formula	theory	density (d) [g/cm³]
amorphous Sb47Al29La24 oxide	an ML model of a learned potential	4.72